Estimates, from a fitted model

For each compound: ML-estimated work function Φ [eV]; ML-estimated formation enthalpy [eV/atom]; ML-estimated Debye temperature [K]; ML-estimated melting temperature [K]
CuBi(ZrSe3)2: 5.20, -0.99, 201, 1287
Hf1.9Zr0.1CN4: 4.70, -1.20, 303, 1943
DyRh2P2: 4.27, -1.15, 353, 1960